Surrogate-model predictions

According to estimated HSE06, Ba on Ti's site next to P on O's site in rutile TiO2 (P42/mnm) has a binding energy of the complex (energy released on pairing) for Ba_Ti′′ + P_O^••••• ⇌ (Ba_Ti–P_O)^••• of 1.32 eV.
According to estimated HSE06, fluorine at an interstitial site next to chlorine at an interstitial site in GaAs has a binding energy of the complex (energy released on pairing) for EF = Ev + Eg/2 of 0.87 eV.
According to estimated HSE06, a lithium-on-hafnium substitution next to an iron-on-hafnium substitution in baddeleyite-type HfO2 (remark: shallow levels aren't counted) has a (-/2-) charge transition level above the VBM of 1.44 eV.
At the surrogate HSE06 level, oxygen at an interstitial site next to a lutetium-on-molybdenum substitution in molybdenite (MoS2) (No. 194) shows a binding energy of the complex (energy released on pairing) for n-type limit, EF = Ec of 0.3 eV.
At the ML-estimated HSE06 level, a silicon-on-aluminum substitution next to an arsenic-on-oxygen substitution in rhombohedral perovskite LaAlO3 (remark: shallow levels aren't counted) shows a (6+/4+) charge transition level above the VBM of 1.04 eV.
At the surrogate HSE06 level, a tungsten-on-tin substitution next to a silicon-on-oxygen substitution in α-SnO (remark: shallow levels aren't counted) shows a (+/0) charge transition level above the VBM of 0.55 eV.
At the ML-predicted HSE06 level, Hf on Al's site next to I on N's site in wurtzite AlN (P63mc) shows a binding energy of the complex (energy released on pairing) for Hf_Al^× + I_N^× ⇌ (Hf_Al–I_N)^× of 1.13 eV.
According to ML-estimated HSE06, an iron-on-aluminum substitution next to a beryllium-on-aluminum substitution in alpha-Al2O3 (remark: shallow levels aren't counted) has a (0/-) charge transition level above the VBM of 1.71 eV.
At the estimated HSE06 level, potassium at an interstitial site next to cobalt at an interstitial site in Si (remark: shallow levels aren't counted) shows a (2+/+) charge transition level below the CBM of 0.38 eV.
According to estimated HSE06, interstitial hafnium diffusion in bixbyite In2O3 (+2 charge state) has a migration barrier of 1.96 eV.
At the ML-estimated HSE06 level, a zirconium-on-gallium substitution next to a germanium-on-gallium substitution in GaN shows a binding energy of the complex (energy released on pairing) for Ge_Ga^• + Zr_Ga^• ⇌ (Ge_Ga–Zr_Ga)^•• of -0.42 eV.
At the ML-HSE06 level, hydrogen at an interstitial site next to iron at an interstitial site in A-La2O3 (remark: shallow levels aren't counted) shows a (0/-) charge transition level above the VBM of 3.76 eV.